Estimates for ideal, clean interfaces

formula & theory & remark & work of separation [J/m2] \\
\hline
Pbam PbZrO3(001)/P4/nmm NdOBr(001) & estimated r2SCAN+rVV10 & - & 0.48 \\
P4/mmm NbRu(110)/Pnma SrSnO3(010) & estimated r2SCAN+rVV10 & this method failed a lab check: work of separation & 3.34 \\
Pnma CaTiO3(010) on P-43m Cu3NbS4(100) & estimated r2SCAN+rVV10 & - & 1.03 \\
P-3m1 SrZn2As2(0001)/R-3m Bi2Te2S(0001) & estimated r2SCAN+rVV10 & - & 0.51 \\
Fm-3m Co2MnSi(111)/Cmcm KCuO2(010) & estimated r2SCAN+rVV10 & this method failed a lab check: work of separation & 0.64 \\
P6/mmm TaB2(10-11)/P2/c MgWO4(010) & estimated r2SCAN+rVV10 & this method failed a lab check: work of separation & 0.56 \\
La(001) on MoSi2(101) (molybdenum disilicide structure) & estimated r2SCAN+rVV10 & this method has passed no lab check, and failed one on pairs that react & 2.99 \\
La(001) on TiAl-ended Ti3AlC(001) (antiperovskite structure) & estimated r2SCAN+rVV10 & this method has passed no lab check, and failed one on pairs that react & 1.99 \\
I4_1/amd Mo2N(001)/Pnma BaCl2(100) & estimated r2SCAN+rVV10 & this method failed a lab check: work of separation & 0.63 \\
Fd-3m NdPt2(100) on P63/mmc Mg(0001) & estimated r2SCAN+rVV10 & - & 2.42 \\
Fm-3m BaO(100) on Fd-3m CoCr2O4(100) & estimated r2SCAN+rVV10 & - & 1.21 \\
I4/mmm SrO2(001) on C2/m Al2O3(100) & estimated r2SCAN+rVV10 & - & 0.48 \\
F-43m TiPtGe(100)/Fm-3m NaBr(100) & estimated r2SCAN+rVV10 & - & 0.8 \\
Pm-3m YZn(110) on P3121 AlAsO4(10-12) & estimated r2SCAN+rVV10 & this method failed a lab check: work of separation & 3.28 \\
Al3Sc(111)/LaGaO3(120) & estimated r2SCAN+rVV10 & this method failed a lab check: a work of adhesion's change between two substrates & 1.57 \\
I4/m Ga2Te5(100) on P-421m BaS3(101) & estimated r2SCAN+rVV10 & - & 0.43 \\
P6_3/mmc Pr(0001)/Pmc2_1 AlInN2(010) [wurtzite (10-10)] & estimated r2SCAN+rVV10 & this method failed a lab check: work of separation & 2.78 \\
Pm-3m NbO(110)/P4/nmm BaZrN2(001) & estimated r2SCAN+rVV10 & this method failed a lab check: work of separation & 1.53 \\
P6/mmm ScB2(0001)/I4/mcm Zr2Ni(110) & estimated r2SCAN+rVV10 & - & 7.56 \\
R-3m Sr2NI(0001)/P4/n SrBr2(110) & estimated r2SCAN+rVV10 & - & 0.55 \\
P63/mcm Hf5Si3(10-10) on C2/m Pt3Si(10-1) & estimated r2SCAN+rVV10 & - & 5.07 \\
I-43d Y2C3(100) on Pm-3m SrZrO3(100) & estimated r2SCAN+rVV10 & this method failed a lab check: work of separation & 1.8 \\
Pm-3m MgAg(100)/R-3m CuInO2(01-12) & estimated r2SCAN+rVV10 & this method failed a lab check: work of separation & 1.55 \\
P6/mmm YB2(11-20) on Pnma CaSnO3(010) & estimated r2SCAN+rVV10 & this method failed a lab check: work of separation & 2.72 \\
Fm-3m CeO2(111)/Pnma YScO3(001) & estimated r2SCAN+rVV10 & - & 1.31 \\
Cmcm ZrSi(010)/Pm-3m TlCl(110) & estimated r2SCAN+rVV10 & this method failed a lab check: work of separation & 0.59 \\
I4_1md NbP(103)/Fd-3m LiGa(111) & estimated r2SCAN+rVV10 & - & 1.36 \\
Fm-3m VH2(110) on I4/m Nb4N5(100) & estimated r2SCAN+rVV10 & - & 2.3 \\
Pnna GeAsSe(001)/R-3c TeO3(01-12) & estimated r2SCAN+rVV10 & - & 0.93 \\
Im-3m Ta(111)/Pa-3 CuS2(100) & estimated r2SCAN+rVV10 & - & 5.32 \\
P6_3/m Nb3Te4(10-10)/F-43m ZnS(110) & estimated r2SCAN+rVV10 & this method failed a lab check: work of separation & 0.97 \\
Im-3m V(111)/Pnma GeS(001) & estimated r2SCAN+rVV10 & this method failed a lab check: work of separation & 4.16 \\